Estimated by a model fitted to DFT

* tetragonal Hf₂Ge(101) on fluorite-type praseodymium dihydride (111): ML-predicted r2SCAN+rVV10 work of separation 1.84 J/m²